formula; symmetry; system; functional; ionization energy [eV]
trigonal F9Ga2Sc; P-3m1; (01-11) facet, from the bulk band edges; ML-DFT (r2SCAN); 11.39
tetragonal O7Sr3Zr2; I4/mmm; (105) facet, from the bulk band edges; ML-DFT (r2SCAN); 5.01
monoclinic ordered MgSiAs0.5P1.5; C2; (100) facet, from the bulk band edges; ML-hybrid DFT (HSE06); 6.06
orthorhombic Ca4Mn3O10; Cmce; (100) facet, from the bulk band edges; ML-hybrid DFT (HSE06); 6.76